Neural-network predictions for real and hypothetical materials (not first-principles results).

EuZnCs2F7 (Imm2, no. 44) by ML-r2SCAN → integrated molar absorption coefficient of the strongest IR band 472 km/mol
Si10H12N4O5W (P1) by ML-r2SCAN+rVV10 → stiffness coefficient c33 36 GPa